Machine-learning estimates, not calculations

With ML-estimated r²SCAN+rVV10, we obtain for Co (0001) in contact with C49-type TiSi2 (001) (remark: this method has passed no lab check, and failed one on pairs that react) an interface separation energy of 3.97 J/m^2.
Calculations on Pt (111) in contact with TiO2-terminated BaTiO3 (001) with ML-estimated r²SCAN+rVV10 (remark: this method failed a lab check: a work of adhesion's change between two substrates) yield an interface separation energy of 1.36 J/m^2.
With ML-estimated r²SCAN+rVV10, we obtain for the cubic TmAu (110)/tetragonal Ba2SnO4 (001) interface (remark: this method failed a lab check: work of separation) a work of separation per unit area of 1.03 J/m^2.
Calculations on the cubic HfC (100)/orthorhombic Ca2SiO4 (100) interface with ML-estimated r²SCAN+rVV10 (remark: this method failed a lab check: work of separation) yield a work of separation per unit area of 1.03 J/m^2.
Calculations on the hexagonal CaAgP (10-10)/cubic AgBr (111) interface with ML-estimated r²SCAN+rVV10 yield a work of separation per unit area of 1.7 J/m^2.
With ML-estimated r²SCAN+rVV10, we obtain for the tetragonal Zr2Ni (110)/orthorhombic HfGe2 (010) interface a work of separation per unit area of 3.76 J/m^2.
With ML-estimated r²SCAN+rVV10, we obtain for the hexagonal Pt2B (0001)/cubic Co2MnGe (111) interface a work of separation per unit area of 4.16 J/m^2.
With ML-estimated r²SCAN+rVV10, we obtain for I4/m Hf5Te4(110) on I4/m Nb5Te4(110) a work of separation per unit area of 1.41 J/m^2.
With ML-estimated r²SCAN+rVV10, we obtain for the hexagonal Er (0001)/hexagonal MoTe2 (0001) interface (remark: this method failed a lab check: work of separation) a work of separation per unit area of 1.85 J/m^2.
With ML-estimated r²SCAN+rVV10, we obtain for Pnma NiGe(101) on Pm-3m TbZn(110) a work of separation per unit area of 2.83 J/m^2.
With ML-estimated r²SCAN+rVV10, we obtain for the hexagonal YSi2 (11-20)/cubic Ta (110) interface a work of separation per unit area of 3.45 J/m^2.
Calculations on the cubic YB12 (110)/orthorhombic CaBr2 (110) interface with ML-estimated r²SCAN+rVV10 (remark: this method failed a lab check: work of separation) yield a work of separation per unit area of 0.55 J/m^2.